# A fitted model's guesses (not calculations)

Crystal & Symmetry & Case & Method & Remark & Result \\
\hline
tetragonal lithium beryllium phosphide LiBeP & P4/nmm & substitutional vanadium on the Be site, under the most favorable growth conditions for the defect & ML-r2SCAN with HSE06 band edges & further charges may be stable & defect formation energy with E_F halfway between the VBM and CBM 1.3 eV \\
ZnSnAsP & I212121 & C on P's site, in the growth that favours it most & ML-r2SCAN with HSE06 band edges & further charges may be stable & defect formation energy with E_F halfway between the VBM and CBM 2.3 eV \\
monoclinic Bi₃SbSe₄S₄ & Cm & Se on the Sb site, under the most favorable growth conditions for the defect & ML-r2SCAN with HSE06 band edges & further charges may be stable & defect formation energy with E_F halfway between the VBM and CBM 0.7 eV \\
orthorhombic SrAg₂SiS₄ & I222 & H interstitial, under the most favorable growth conditions for the defect & ML-r2SCAN with HSE06 band edges & further charges may be stable & defect formation energy with E_F halfway between the VBM and CBM 1.4 eV \\
tetragonal MgGa₂GeN₄ & I4̄2m & substitutional Li on the Mg site, under the most favorable growth conditions for the defect & ML-r2SCAN with HSE06 band edges & further charges may be stable & defect formation energy with E_F halfway between the VBM and CBM 1.5 eV \\
CsBi2LiS4 & Cmc21 & Fe on Li's site, in the growth that favours it most & ML-r2SCAN with HSE06 band edges & further charges may be stable & defect formation energy with E_F halfway between the VBM and CBM -0.1 eV \\
rhombohedral lithium indium selenide (LiInSe₂) & R3̄m & In on the Li site, under the most favorable growth conditions for the defect & ML-r2SCAN with HSE06 band edges & further charges may be stable & defect formation energy with E_F halfway between the VBM and CBM -0.4 eV \\
monoclinic K₄P₂O₆·4H₂O & Cc & missing O atom, under the most favorable growth conditions for the defect & ML-r2SCAN with HSE06 band edges & further charges may be stable & defect formation energy with E_F halfway between the VBM and CBM 1.3 eV \\
triclinic Tl₂SiS₃ & P1̄ & H interstitial, under the most favorable growth conditions for the defect & ML-r2SCAN+rVV10 with HSE06 band edges & further charges may be stable & defect formation energy with E_F halfway between the VBM and CBM 1.3 eV \\
CrSi17N24 & Pm & V on Cr's site, in the growth that favours it most & ML-r2SCAN with HSE06 band edges & further charges may be stable & defect formation energy with E_F halfway between the VBM and CBM 0.4 eV \\
AgCuScO3 & Cmcm & Cu on Sc's site, in the growth that favours it most & ML-r2SCAN with HSE06 band edges & further charges may be stable & defect formation energy with E_F halfway between the VBM and CBM 0.5 eV \\
HgMg4Te5 & P3m1 & Na on Mg's site & an ML model of the study of a defect (r2SCAN+rVV10, against HSE06's band edges, with one trapped carrier's self-interaction removed) & further charges may be stable & defect formation energy at mid-gap under the most favorable growth conditions 0.4 eV \\